Values estimated by a neural network for real and hypothetical materials.

Q: What does ML-r2SCAN+U give for La3NdCu2S6O2 (P42/ncm)?
A: The vibrational zero-point energy is 37.1 meV atom⁻¹.